Estimated by a model fitted to DFT

wurtzite GaN (space group P63mc), boron in place of one gallium atom next to a lanthanum atom occupying a gallium site
functional: surrogate HSE06
binding energy (positive if they attract) (Fermi level at the valence band's top): 0.86 eV

monoclinic HfO2 (space group P21/c), nearest-neighbour configuration of a single C atom replacing Hf and a single W atom replacing Hf
functional: ML-predicted HSE06
remark: shallow levels aren't counted
E(+1/0) − E_VBM: 3.65 eV

4H-SiC (space group P63mc), nearest-neighbor pair of an O_i interstitial and a Sc_Si substitution
functional: ML-estimated HSE06
remark: shallow levels aren't counted
(-1/-3) level measured from the valence band maximum: 2.93 eV

alpha-Al2O3 (space group R-3c), Sn-on-Al substitution next to O at an interstitial site
functional: surrogate HSE06
pair binding energy at total charge -3: 0.12 eV